Estimates, from a fitted model

For each compound: ML-estimated dielectric constant; ML-estimated enthalpy of formation [eV/atom]; ML-estimated Debye temperature [K]
V2ZrMgS8 = 17, -1.16, 290
Ba3LaGdZr3O12 = 34, -3.67, 440
Tm2TeO2 = 19, -3.25, 270
LaNaO2 = 19, -2.96, 380
MnSi2O4 (P41) = 8, -2.70, 550
LaCrTeO6 (P-31c) = 13, -2.38, 440
CaFe2P4Se14 = 11, -0.42, 190
PbSn0.19Ti0.81O3 = 190, -2.36, 310
Cd3Cl10K4 = 9, -1.81, 210
K2Cd3H3PdBr7 = 8.0, -0.96, 140
Al3ClO6 = 6.5, -2.50, 590
Co4Ce2O9 = 16, -2.24, 440
Ir0.6633In0.0067Se2 = 15, -0.39, 270
SnCdNb2O8 = 22, -2.42, 420
Sm0.6Nd0.4FeO3 = 27, -2.82, 470
CdH3CAsO3 = 6.6, -0.84, 240